Estimates from a network trained on simulations:

Formula & Space group & Case & Method & Formation energy of a pair of neighbouring anti-site defects [eV] \\
\hline
RbLi2Au4 & P4/mmm & Li and Au on each other's sites, charge: 0 & ML-DFT (r2SCAN) & 0.47 \\